Machine-learning estimates, not calculations

ML-predicted HSE06 gives interstitial Zr atoms [+1] in AlAs (F-43m) (zinc-blende) an energy barrier for diffusion (excluding formation) of 2.19 eV.
ML-estimated r2SCAN gives Pd in interstitial configuration in charge state +4 in rutile TiO2 a kinetic barrier to long-range diffusion of 1.6 eV.
ML-predicted r2SCAN gives B_int with charge -1 in WSe2 (bulk 2H) a rate-limiting migration barrier of 1.18 eV.
ML-HSE06 gives the +2 state of the interstitial Nb atom in ZnSe (zinc-blende) a kinetic barrier to long-range diffusion of 1.45 eV.
ML-estimated r2SCAN predicts that Zr_Si with a neighbouring V_Si, q = +4 in SiC (P63mc) (4H) has a migration barrier of 4.1 eV.
ML-estimated r2SCAN predicts that the +5 state of interstitially diffusing Sb in quartz-type GeO2 has an activation energy for migration of 1.58 eV.
surrogate r2SCAN predicts that migration of interstitial palladium in ZrSiO4 (I41/amd) (zircon-type, charge +2) has an energy barrier for diffusion (excluding formation) of 0.85 eV.
surrogate r2SCAN predicts that vacancy-assisted Cr on Cu sites (with V_Cu) in Cu (Fm-3m) (fcc) has a migration barrier of 0.79 eV.
ML-predicted HSE06 gives interstitially diffusing Sn [+4] in GaP (F-43m) (zinc-blende) an energy barrier for diffusion (excluding formation) of 2.11 eV.
surrogate r2SCAN gives Cu_Al + V_Al complex in the -5 charge state in Al2O3 (corundum) a migration enthalpy of 2.23 eV.
ML-predicted r2SCAN predicts that the Y_Zn-V_Zn pair [-1] in ZnTe (F-43m) (zinc-blende) has a migration barrier of 1.48 eV.
ML-estimated r2SCAN gives the +1 state of the I_O–V_O complex in Y3Al5O12 (Ia-3d) (garnet) a migration barrier of 3.59 eV.
estimated r2SCAN gives Cl_O with a neighbouring V_O carrying total charge +1 in La2O3 (hexagonal) a rate-limiting migration barrier of 2.7 eV.
ML-HSE06 predicts that W(i)^+2 in tetragonal SrTiO3 has a migration enthalpy of 2.05 eV.
ML-HSE06 gives interstitially diffusing Ta in the +3 charge state in SnO (tetragonal) a migration enthalpy of 1.32 eV.
surrogate r2SCAN gives Nb_N–V_N pair in rock-salt TiN an activation energy for migration of 3.75 eV.